Surrogate-model predictions

## monoclinic Pt5Se4(001)/cubic LaRu2(110)
surrogate r2SCAN+rVV10 results
interface separation energy: 2.76 J m⁻²

## tetragonal Sn(101)/cubic TbHg(111)
surrogate r2SCAN+rVV10 results
interface separation energy: 2.15 J m⁻²

## hexagonal ZrNi3(10-10)/fcc Pt(111)
surrogate r2SCAN+rVV10 results
interface separation energy: 4.65 J m⁻²

## rhombohedral CdCN2(01-12)/monoclinic Sb2AsS2(20-1)
surrogate r2SCAN+rVV10 results
interface separation energy: 0.44 J m⁻²